Surrogate-model predictions

polar orthorhombic HfO2, Sn-on-Hf substitution and the Ni_i defect on neighbouring sites; surrogate HSE06 (remark: shallow levels aren't counted); transition level above valence band (-3/-4) 5.62 eV
wurtzite GaN (P63mc), vacancy of Ga next to interstitial Na; ML-estimated HSE06; fixed-charge binding energy (q = -2) 3.18 eV
α-Al2O3, complex of substitutional Na on the Al sublattice and a vacancy on the O site; ML-HSE06; binding energy of the complex formed via Na_Al(-2) + v_O(0) → Na_Al–v_O(-2) 0.61 eV
4H-SiC (P63mc), Fe on Si's site next to vanadium (V, which isn't a vacancy) on Si's site; surrogate HSE06 (remark: shallow levels aren't counted); acceptor level (0/−) above E_v 1.42 eV
ZB GaAs, Li on Ga's site next to a vacancy of Ga; ML-HSE06; binding energy (positive if they attract) (Li_Ga(0) + v_Ga(0) → Li_Ga–v_Ga(0)) 1.08 eV
crystalline InGaZnO4, with Ga and Zn ordered in rows, nearest-neighbor pair of magnesium on the indium site and a Ga_O substitution; surrogate HSE06 (remark: shallow levels aren't counted); energy of the +4/+2 transition above the valence band top 1.53 eV
wurtzite AlN, substitutional Ba on the Al sublattice beside As on the N site; ML-predicted HSE06 (remark: shallow levels aren't counted); transition level above valence band (+4/+3) 0.42 eV
monoclinic ZrO2, +3 state of the interstitial Sb atom; surrogate r2SCAN; migration energy 2.45 eV
CuAu-I ordered InGaAs2 (P-4m2), Y on the Ga sublattice and one Cl atom in place of a host As atom on neighbouring sites, an ordered alloy; ML-predicted HSE06; complex binding energy for total charge +2 0.39 eV
2H-WS2 (P63/mmc), extra F atom between lattice sites paired with H at an interstitial site at nearest-neighbour distance; ML-estimated HSE06; complex binding energy, F_i(-1) + H_i(+1) → F_i–H_i(0) 1.09 eV
rutile SnO2, Ni interstitial in the first coordination shell of Nb on the Sn sublattice; ML-estimated HSE06 (remark: shallow levels aren't counted); +3/+2 ionization level above the VBM 1.58 eV
2H-MoS2, complex of interstitial H and one Fe atom in place of a host Mo atom at nearest-neighbour separation; ML-HSE06; binding energy when E_F lies at the conduction band's bottom 0.02 eV
rock-salt MgO, B_Mg-La_Mg complex; ML-estimated HSE06 (remark: shallow levels aren't counted); transition level above valence band (+1/0) 5.59 eV
low quartz (SiO2), extra, interstitial copper atom next to an extra, interstitial lithium atom; estimated HSE06 (remark: shallow levels aren't counted); thermodynamic charge transition level (0/-2) from the valence band 7.76 eV
BN (P63/mmc), Lu migration by the interstitial mechanism, hexagonal, charge +3; ML-predicted HSE06; activation energy for migration 0.77 eV
bulk 2H-WSe2, F at an interstitial site and Hf at a site normally held by W side by side; ML-estimated HSE06; energy lowering upon pairing, Hf_W(-1) + F_i(-1) → Hf_W–F_i(-2) -0.04 eV